# Learned estimates of DFT results for real and hypothetical materials

Formula; Method; Remark; Estimated Tauc gap [eV]
melt-quenched amorphous Si₀.₇₆Ta₀.₂₄O₁.₆₄₉N₀.₃₁₄; ML-r2SCAN with HSE06's shift; "a learned potential made the glass; this method failed a lab check"; 4.3